# Neural-network predictions (not simulated directly)

ML-r2SCAN run on Pt2Ga2O7 (Fd-3m) finished: refractive index = 2.60
ML-HSE06, of the electrons alone, at long wavelengths run on Mg4W2O9 (P-3c1, no. 165) finished: refractive index = 2.05
ML-r2SCAN+rVV10 and HSE06 run on Cs5YGeAs2S9 (C2) finished: refractive index = 2.01
ML-r2SCANh, of the electrons alone, at long wavelengths run on Hf2(CK2)F6 (P42/mcm) finished: refractive index = 1.67
ML-HSE06, on the structure from r2SCAN, of the electrons alone, at long wavelengths run on Cd2MnSnO6 (R3) finished: refractive index = 2.28
ML-r2SCAN, of the electrons alone, at long wavelengths run on ordered Ga0.5Al0.5Sb (Pna21, no. 33) finished: refractive index = 3.47
ML-r2SCAN and r2SCAN+rVV10 run on LiHoS2 (R-3m, no. 166) finished: refractive index = 2.31
ML-r2SCAN+U and HSE06 run on Sr2AsWO6 (P21) finished: refractive index = 2.06
ML-HSE06 run on Tb3RuO6 (R-3, no. 148) finished: refractive index = 2.10
ML-r2SCAN run on K3NaMn2O4 (I41/amd) finished: refractive index = 1.82
ML-r2SCAN, of the electrons alone, at long wavelengths run on Na11TiAs5 (Cm, no. 8) finished: refractive index = 2.62
ML-HSE06 run on Ni2(TeO3)F2 (Pnma, no. 62) finished: refractive index = 1.88
ML-r2SCAN run on Ac2PaNpN6 (P21/c, no. 14) finished: refractive index = 3.08
ML-r2SCAN run on Cs2Pd3O4 (Fddd, no. 70) finished: refractive index = 2.24
ML-r2SCAN run on K2ZnIn2S5 (Cm, no. 8) finished: refractive index = 2.13
ML-HSE06 run on Ca2AuO2Cl (R-3m, no. 166) finished: refractive index = 1.94
ML-r2SCAN, of the electrons alone, at long wavelengths run on LiCuHgGeS4 (I-42m, no. 121) finished: refractive index = 2.72
ML-HSE06 run on Li3AuO3 (F-43m, no. 216) finished: refractive index = 1.94
ML-HSE06, on the structure from r2SCAN+U, of the electrons alone, at long wavelengths run on NbV3O6 (R3, no. 146) finished: refractive index = 2.91
ML-r2SCANh, of the electrons alone, at long wavelengths run on Cu4HgBi6S20 (P21, no. 4) finished: refractive index = 3.13
ML-r2SCAN and r2SCAN+rVV10 run on BaMgZn14Po8Te8 (Pm, no. 6) finished: refractive index = 3.00
ML-HSE06 run on Ra3Ni15SeO30 (C2/c, no. 15) finished: refractive index = 2.32
ML-HSE06 run on LaCa2TaN4 (Pmn21) finished: refractive index = 2.23
ML-r2SCAN run on Ba2CaMgTi4O12 (C2/c) finished: refractive index = 2.14